The following values are all machine-learning estimates of the named functional's results, rather than calculations or measurements. Some random noise has been added.

If ML-HSE06 is used for an extra Cl atom between lattice sites as a nearest neighbour of Sn substituting for Si in silicon, the resulting binding energy (energy released when two neutral defects form a neutral pair) is -0.5 eV.
Q: What is the ML-r2SCAN+rVV10 relaxed separation work (lower of the values for leaving the impurity on the film or on the substrate) for a film of Co(0001) on TiC(110) (rock salt structure) with 9.5 N atoms per square nanometre at the interface (remark: this method has passed no lab check, and failed one on pairs that react)? A: 3.14 J/m2.
Next is Rh(111) on zircon-type ZrSiO4(100) with 8.9 Al atoms per square nanometre where the two meet (remark: not checked against measurements), where ML-r2SCAN puts the work of separation (relaxed, with the impurity staying on whichever surface gives the lower energy) at 1.2 J/m².
For reference, the ML-HSE06 defect-pair binding energy for interstitial Ti and H substituting for C on neighbouring sites in 3C-SiC (remark: all defects neutral) is 3.79 eV.
Within ML-HSE06, the complex binding energy (sum of the two neutral formation energies minus that of the neutral pair) for a pair of adjacent defects in β-Ga2O3 comprising the As_Ga substitutional defect and an extra Ni atom between lattice sites comes to 0.90 eV.
The short answer is that the ML-HSE06 neutral-pair binding energy (positive when the pair is more stable than its separate neutral parts) for a defect pair in Ge with interstitial Ru next to Ta on a host lattice site is 1.8 eV.
Question: For a single Zn interstitial where BeAu meets Si(111) (remark: an idealized interface), what is the best-site segregation energy in ML-r2SCAN? Answer: about -1.2 eV.
Here the neutral binding energy (referenced to the two isolated neutral defects, positive if pairing is favoured) for interstitial Zn and substitutional Sr on the Sn site in adjacent positions in the litharge-type SnO lattice is given by ML-HSE06 as about 0.5 eV.
Density functional theory with ML-r2SCAN puts the segregation energy for one Hf atom in an interstitial position at the interface that Si(001) forms with MgIn (remark: an idealized interface) at about -1.7 eV.
The ML-HSE06 functional places the pair binding energy (neutral charge states, negative if unbound) for one W atom in an interstitial position with a single H interstitial as its nearest neighbour in silicon at 1.4 eV.
ML-r2SCAN | substitutional Mg on the Si site at the interface that Si(111) forms with ZrGe (FeB type) (remark: an idealized interface) | segregation energy (energy change on moving the dopant from inside the semiconductor to its most stable interface site) | -3.0 eV
Q: What is the ML-HSE06 pairwise binding energy for Co on the Si sublattice in the first coordination shell of the V_Zr defect in zircon, ZrSiO4 (remark: all defects neutral)? A: 2.1 eV.
